Rough figures, taken from calculations and perturbed at random

zirconium orthosilicate (space group I4_1/amd), silicon–oxygen divacancy (V_Si–V_O) / approximate HSE06 (remark: v_O–v_Si can rearrange into a lower defect; v_Si can rearrange into a lower defect) / E_bind (positive = bound) for Fermi energy at mid-gap: 5.83 eV
hafnon (hafnium orthosilicate), substitutional titanium on the hafnium site paired with substitutional nitrogen on the oxygen site (Ti_Hf–N_O) / approximate HSE06 / E_bind (positive = bound) for N_O[-1] + Ti_Hf[-2] ⇌ (N_O-Ti_Hf)[-3]: -0.91 eV